According to ML-r2SCAN+rVV10 with HSE06 band edges, Cr on Zn's site in ZnGa2Te4 (I-4) (remark: further charges may be stable) has a transition level above valence band (0/-1) of 1.05 eV.
According to ML-HSE06, Cr on the Zr site (Cr<sub>Zr</sub>) in Ag<sub>2</sub>Zr(SeO<sub>3</sub>)<sub>2</sub>Cl<sub>2</sub> (Cmce, #64) (remark: further charges may be stable) has a transition level above valence band (0/-1) of 0.82 eV.
According to ML-r2SCAN with HSE06 band edges, N on O's site in Bi6Mo2O15 (C2) (remark: further charges may be stable) has a transition level above valence band (0/-1) of 1.03 eV.
At the ML-HSE06 level, a Zn antisite on the Se site (Zn<sub>Se</sub>) in Zn<sub>4</sub>In<sub>4</sub>Se<sub>11</sub> (P-3, #147) (remark: further charges may be stable) shows a transition level above valence band (0/-1) of 1.53 eV.
According to ML-r2SCAN with HSE06 band edges, Ti on the Mo site (Ti<sub>Mo</sub>) in Mo<sub>2</sub>O<sub>4</sub>(P<sub>2</sub>O<sub>7</sub>) (Pnma, #62) (remark: further charges may be stable) has a transition level above valence band (0/-1) of 2.26 eV.
According to ML-HSE06, B on the O site (B<sub>O</sub>) in CuScO<sub>2</sub> (R-3m, #166) (remark: further charges may be stable) has a transition level above valence band (0/-1) of 1.70 eV.
At the ML-HSE06 level, interstitial Mg in Hg2MgTe3 (Cmc21) (remark: further charges may be stable) shows a transition level above valence band (0/-1) of 1.37 eV.
At the ML-r2SCAN with HSE06 band edges level, interstitial O (O<sub>i</sub>) in Ba<sub>4</sub>LiAuO<sub>6</sub> (Cmcm, #63) (remark: further charges may be stable) shows a transition level above valence band (0/-1) of 1.64 eV.
According to ML-HSE06, F on S's site in GeSeS (P21/c) (remark: further charges may be stable) has a transition level above valence band (0/-1) of 1.47 eV.
At the ML-r2SCAN+rVV10 with HSE06 band edges level, Mg vacancy in Ag2MgGeTe2Se2 (C2) (remark: further charges may be stable) shows a transition level above valence band (0/-1) of 0.18 eV.
At the ML-r2SCAN with HSE06 band edges level, Y on Ga's site in CaGa2Se4 (Fddd) (remark: further charges may be stable) shows a transition level above valence band (0/-1) of 2.96 eV.
According to ML-DD-RSH-CAM, a Te vacancy defect (Vac<sub>Te</sub>) in Ag<sub>2</sub>Ga<sub>2</sub>TeSe<sub>3</sub> (C2, #5) (remark: further charges may be stable) has a transition level above valence band (0/-1) of 1.23 eV.